Output of a DFT surrogate for real and hypothetical materials:

With ML-DFT-r2SCAN, we obtain for an oxygen interstitial in BaLu2ZnO5 (Pnma) (remark: further charges may be stable) a transition level above valence band (+1/0) of 0.34 eV. Calculations on antisite titanium on the gadolinium sublattice in Gd12TiO20 (I23) with ML-DFT-HSE06 (remark: further charges may be stable) yield a transition level above valence band (+1/0) of 3.77 eV.